Values estimated by a neural network for materials that may not exist (not calculations):

ML-r²SCAN+rVV10 with HSE06 band edges run on K₃GaAs₂ in C2/c, No. 15, carbon-for-arsenic substitution, growth conditions giving the lowest defect formation energy (remark: further charges may be stable) finished: E_form at the VBM (q = 0) = 3.03 eV
ML-r²SCAN with HSE06 band edges run on SnSe₂ in P-3m1, No. 164, selenium on the tin site, growth conditions giving the lowest defect formation energy (remark: further charges may be stable) finished: E_form at the VBM (q = 0) = 0.95 eV
ML-r²SCAN with HSE06 band edges run on ordered Mg₀.₂₅Cd₀.₇₅S in P-43m, No. 215, cadmium on the sulfur site, growth conditions giving the lowest defect formation energy (remark: further charges may be stable) finished: E_form at the VBM (q = 0) = 2.92 eV
ML-r²SCAN+rVV10 with HSE06 band edges run on ordered InAs₀.₅P₀.₅ in P-4m2, No. 115, neodymium-for-indium substitution, growth conditions giving the lowest defect formation energy (remark: further charges may be stable) finished: E_form at the VBM (q = 0) = 1.99 eV
ML-r²SCAN+rVV10 with HSE06 band edges run on ordered Bi₂Se₁.₅S₁.₅ in Pmc2₁, No. 26, selenium on the bismuth site, growth conditions giving the lowest defect formation energy (remark: further charges may be stable) finished: E_form at the VBM (q = 0) = 1.02 eV
ML-r²SCAN with HSE06 band edges run on LaNbO₄ in C2/c, No. 15, tungsten-for-niobium substitution, growth conditions giving the lowest defect formation energy (remark: further charges may be stable) finished: E_form at the VBM (q = 0) = 0.25 eV
ML-r²SCAN+rVV10 with HSE06 band edges run on Ba2SnTe2S2 in P21/m, Sn vacancy, in the growth that favours it most (remark: further charges may be stable) finished: E_form at the VBM (q = 0) = 1.93 eV
ML-r²SCAN with HSE06 band edges run on La₂ScAlO₆ in P2₁/c, No. 14, europium-for-lanthanum substitution, growth conditions giving the lowest defect formation energy (remark: further charges may be stable) finished: E_form at the VBM (q = 0) = 0.27 eV
ML-r²SCAN with HSE06 band edges run on MgHf2O5 in Cmcm, Nb on Hf's site, in the growth that favours it most (remark: further charges may be stable) finished: E_form at the VBM (q = 0) = 1.23 eV
ML-r²SCAN with HSE06 band edges run on Er₃CuSnS₇ in P6₃, No. 173, oxygen-for-tin substitution, growth conditions giving the lowest defect formation energy (remark: further charges may be stable) finished: E_form at the VBM (q = 0) = 3.44 eV
ML-r²SCAN+rVV10 with HSE06 band edges run on antiperovskite Sr₃BiN, magnesium-for-bismuth substitution, growth conditions giving the lowest defect formation energy (remark: further charges may be stable) finished: E_form at the VBM (q = 0) = 2.14 eV
ML-r²SCAN with HSE06 band edges run on Rb₄Ce₃ScS₈ in R-3m, No. 166, oxygen-for-sulfur substitution, growth conditions giving the lowest defect formation energy (remark: further charges may be stable) finished: E_form at the VBM (q = 0) = 1.05 eV